Output of a DFT surrogate

[ML-HSE06] SnP4O11 (Cmce, orthorhombic): predicted energy band gap = 5.85 eV
[an ML model of an optimally tuned hybrid with spin-orbit coupling] Ba2NCl (R-3m, rhombohedral): predicted energy band gap = 2.30 eV
[ML-HSE06] Sc2S3 (Fddd, orthorhombic): predicted energy band gap = 1.96 eV
[ML-HSE06] RbLiCdSe2 (I-4m2): predicted energy band gap = 2.46 eV
[ML-HSE06] Ti3NIn3 (P2_1/m, monoclinic): predicted energy band gap = 0.00 eV
[ML-HSE06+D3] HgSn4Cu2GeSe3S3 (P1, triclinic): predicted energy band gap = 1.04 eV
[ML-HSE06] C7H14CuN4S2 (P21): predicted energy band gap = 3.05 eV
[ML-HSE06] Zr4BN2 (C2/m): predicted energy band gap = 0.00 eV